Output of a DFT surrogate for materials that may not exist:

[ML-HSE06 hybrid DFT] BPO4 in I-4, No. 82, C_{O} (remark: further charges may be stable): transition level above valence band (0/-1) = 5.63 eV